Estimates from a network trained on simulations for materials that may not exist.

ML-r²SCAN and r²SCAN+rVV10 gives Cs3Na3CdCl8 (space group R-3m) a n of 1.58.
ML-r²SCAN, of the electrons alone, at long wavelengths gives TaAmO4 (space group P2_1/c, monoclinic) a n of 2.3.
ML-HSE06 hybrid DFT predicts that VNdO3 (space group Pnma, orthorhombic) has a n of 2.2.
ML-HSE06 hybrid DFT gives Mg2SbP3 (space group Cmc2_1, orthorhombic) a n of 2.7.
ML-HSE06 hybrid DFT predicts that SiTe (space group P2_12_12_1, orthorhombic) has a n of 3.2.
ML-HSE06 hybrid DFT predicts that SrRa6BaO8 (space group C2/m, monoclinic) has a n of 1.9.
ML-HSE06, on the structure from r²SCAN+U, of the electrons alone, at long wavelengths gives SbCrO3 (space group Pnma, orthorhombic) a n of 2.5.
ML-HSE06 hybrid DFT predicts that Ca13V8AgPdO36 (space group F-43m) has a n of 2.0.
ML-r2SCAN meta-GGA predicts that Y(TeO3)F (space group P21/m) has a n of 1.7.
ML-r²SCAN+rVV10 and HSE06 predicts that CsCuNpSe3 (space group Cmcm) has a n of 2.5.
ML-HSE06 hybrid DFT gives BiBa4PO (space group I4mm, tetragonal) a n of 2.7.
ML-r2SCAN meta-GGA gives LiBSi4O10 (space group P2/c, monoclinic) a n of 1.52.